Neural-network predictions for real and hypothetical materials (not calculations).

Compound  Method  Remark  Young's modulus [GPa]
amorphous Si57B29La14 oxide  ML-r2SCAN+rVV10  a learned potential made the glass  53
Fe68Co14Zr15Si3 metallic glass  ML-r²SCAN  a learned potential made the glass; the modulus is about 15% above a fully relaxed glass's  132